Surrogate-model predictions

| Compound | Case | Theory | Result |
|---|---|---|---|
| ZnSe | Pt interstitial in charge state +2, zinc-blende | ML-estimated r2SCAN | diffusion barrier 0.75 eV |
| fluorite-type NiSi2 | vacancy-mediated F_Ni (V_Ni partner) | surrogate r2SCAN | hopping barrier for long-range diffusion 2.91 eV |